Predictions of a model fitted to DFT for real and hypothetical materials.

rhombohedral Bi2Te2S (R-3m), Bi self-interstitial (Bi_i), at the allowed chemical potentials that minimize its formation energy
functional: ML-r2SCAN+rVV10 with HSE06 band edges
remark: further charges may be stable
formation energy (E_F = E_g/2): 0.99 eV

SnS monolayer contacted by TiSe2
functional: ML-r2SCAN+rVV10
unrelaxed W_sep: 0.35 J/m^2

monolayer PtSe2 on Cd(10-10)
functional: ML-r2SCAN+rVV10 with HSE06 band edges
remark: this method failed a lab check
n-type Schottky barrier: 0.68 eV

SiO2/HfO2 (amorphous, oxide dipole layer with Ag/Sr = 50/50, Ag + Sr dose: 10.9×10¹⁴ atoms/cm²)
functional: ML-DFT-r2SCAN
remark: a learned potential made the glass; this method failed a lab check; the HfO2 is largely crystalline
threshold-voltage change (ΔV_TH): -1.169 V